Sr2Zn4Sn3Bi (P-4m2) by ML-r²SCAN → elastic shear modulus 19.8 GPa
ThPa3V5Si3O28 (P1) by ML-r²SCAN → elastic shear modulus 26.7 GPa
Ca2Rh3Pt (R-3m) by ML-r²SCAN → elastic shear modulus 60 GPa
HfPtIn (F-43m) by ML-r²SCAN → elastic shear modulus 39.4 GPa
K3YU2O9 (P-1) by ML-r²SCAN → elastic shear modulus 41.5 GPa
MgAu2O4 (I41/amd) by ML-r²SCAN+U → elastic shear modulus 26.8 GPa
Sc(SeO3)I (Pnma) by ML-r²SCAN+rVV10 → elastic shear modulus 23.1 GPa
K2AuHg (P2_1/m) by ML-r²SCAN → elastic shear modulus 6.9 GPa